Values estimated by a neural network for real and hypothetical materials (not first-principles results)

ML-r2SCAN meta-GGA run on CaSc3Pd in Pnma, #62 finished: localized surface plasmon resonance quality factor −ε1/ε2 at 633 nm = 0.28
ML-r2SCAN+rVV10 run on BaPdAs4 in Pmma, #51 finished: localized surface plasmon resonance quality factor −ε1/ε2 at 633 nm = 0.02
ML-r2SCAN meta-GGA run on EuMg4Ga in Pmma, #51 finished: localized surface plasmon resonance quality factor −ε1/ε2 at 633 nm = 0.38
ML-r2SCAN meta-GGA run on ZrCu2Al9 in I41/amd, #141 finished: localized surface plasmon resonance quality factor −ε1/ε2 at 633 nm = 0.60